# Output of a DFT surrogate for possibly hypothetical materials (not calculations)

* orthorhombic B<sub>2</sub>RhRu<sub>2</sub>Th in Cmmm, #65: ML-DFT (r2SCAN) (remark: probably metallic, and in good metals electrons carry most of the heat) amorphous limit of the lattice thermal conductivity 1.22 W/(m·K)
* cubic RhY in Pm-3m, #221: ML-DFT (r2SCAN) bare intraband plasma frequency ħω_p 4.71 eV
* monoclinic CCrIrK<sub>2</sub>O<sub>7</sub> in P2<sub>1</sub>/m, #11: ML-r2SCAN+U highest spin moment in any atom-centred sphere 2.34 μ_B
* cubic O<sub>6</sub>PtRa<sub>2</sub>Ti in Fm-3m, #225: ML-DFT (r2SCAN) phonon band center 302 cm^-1
* monoclinic AgSi<sub>2</sub>SnTe<sub>6</sub> in C2/c, #15: ML-r2SCAN+rVV10 electronic density of states at the Fermi level N(E<sub>F</sub>) 0.342 per eV per atom
* tetragonal K<sub>2</sub>O<sub>12</sub>SrV<sub>4</sub> in P4/nbm, #125: ML-DFT (r2SCAN) electron mass parallel to the c-axis 7.4 m0
* triclinic Na<sub>2</sub>NiNp<sub>4</sub>O<sub>12</sub>Pd in P1, #1: ML-r2SCAN shifted to the HSE06 gap threshold energy for direct absorption of 1 per micrometer 2.29 eV
* orthorhombic PdPtV<sub>2</sub> in Cmmm, #65: ML-DFT (r2SCAN) universal anisotropy index (5G_V/G<sub>R</sub> + K<sub>V</sub>/K<sub>R</sub> − 6) 1.13
* tetragonal IrLa<sub>7</sub>O<sub>32</sub>V<sub>8</sub> in I-4, #82: ML-r2SCANh saturation magnetization 0.017 T
* MgHgSeS in R3m, Mn on Mg's site: ML-r2SCAN+rVV10, against HSE06's band edges depth of the deepest CTL from the closest band edge 0.313 eV
* triclinic AgCo<sub>2</sub>F<sub>12</sub>LiPb<sub>2</sub> in P1, #1: ML-r2SCAN+U CB1–CB2 separation within the CBM spin channel 0.12 eV
* Ti2VN3 in C2/m: ML-DFT (r2SCAN) saturation magnetization 0.002 T
* triclinic C<sub>32</sub>H<sub>28</sub>N<sub>2</sub>O<sub>6</sub>S<sub>2</sub> in P-1, #2: ML-DFT (r2SCAN) predicted dE_g^dir/d ln V 0.76 eV
* cubic Cr<sub>4</sub>GaTa in F-43m, #216: ML-DFT (r2SCAN) degree of spin polarization of the current -11 %
* BiAl(PO4)2 in P-3m1: ML-r2SCAN+U shifted to the HSE06 gap refractive index perpendicular to the c axis at 589 nm 1.83
* tetragonal Ag<sub>4</sub>LaP<sub>2</sub>Si in P4/nmm, #129: ML-DFT (r2SCAN) density of electronic states at ε<sub>F</sub> 0.221 per eV per atom
* monoclinic Al<sub>2</sub>Ge<sub>3</sub> in C2/c, #15: ML-DFT (r2SCAN) bare intraband plasma frequency ħω_p 2.59 eV
* tetragonal Bi<sub>4</sub>PtRh in P4/mmm, #123: ML-r2SCAN+rVV10 modulus of elasticity 77 GPa
* orthorhombic diterbium trioxide (Tb<sub>2</sub>O<sub>3</sub>) in Imm2, #44: ML-r2SCAN+rVV10 and r2SCAN hole polaron effective mass 5.9 m0
* trigonal Pd<sub>2</sub>Rh<sub>3</sub>Zn<sub>10</sub> in P-3m1, #164: ML-DFT (r2SCAN) (remark: probably metallic, and in good metals electrons carry most of the heat) amorphous limit of the lattice thermal conductivity 0.86 W/(m·K)
* tetragonal Ca<sub>2</sub>GaN<sub>3</sub>Sn in P4/nmm, #129: ML-r2SCAN + SOC spin-splitting coefficient α for conduction electrons 0.0000 eV Å
* Sr4PdIn in I41/amd: ML-DFT (r2SCAN) reflectance at the dip 37.2 %
* Sc₂CeCu₃S₆ in C2/m, No. 12: ML-r2SCAN+rVV10 shifted to the HSE06 gap static refractive index n(0) 2.65
* rhombohedral Br<sub>19</sub>La<sub>3</sub>Rb<sub>7</sub>Tl<sub>3</sub> in R3, #146: ML-r2SCAN shifted to the HSE06 gap + SOC ideal solar conversion efficiency of a 0.5 micron thick PV cell without phonon-assisted absorption 0.0 %
* trigonal Cs<sub>2</sub>F<sub>6</sub>Ru in P-3m1, #164: ML-r2SCAN and HSE06 frequency of the most intense IR-active phonon 568 cm^-1
* tetragonal GaPdSe<sub>4</sub>Zn<sub>2</sub> in I-42m, #121, Va<sub>Ga</sub> defect: ML-hybrid DFT (HSE06) (remark: further charges may be stable) (0/−) acceptor level below the conduction band 0.79 eV
* hexagonal niobium nitride (10-10) on a tungsten diselenide (0001) substrate: ML-r2SCAN+rVV10 with HSE06 band edges (remark: this method failed a lab check) hole injection barrier -0.01 eV
* hexagonal tungsten dinitride (WN<sub>2</sub>) in P-6m2, #187, (0001) surface plane: ML-DFT (r2SCAN) predicted forbidden gap width at the crystal surface 0.16 eV
* orthorhombic AsBa<sub>2</sub>MgSb in Cmc2<sub>1</sub>, #36: ML-r2SCAN+rVV10 and r2SCAN maximum TSM electromechanical coupling k² 5.9 %
* Pd2MgSi in P21/c: ML-DFT (r2SCAN) plasma frequency along the direction where it is lowest 3.30 eV
* Os2GaSn3 in Cmmm: ML-DFT (r2SCAN) plasmonic figure of merit −ε′/ε″ at 633 nm 0.02
* rhombohedral La<sub>5</sub>N<sub>8</sub>Y<sub>3</sub> in R-3m, #166: ML-r2SCAN+rVV10 C<sub>33</sub> 251 GPa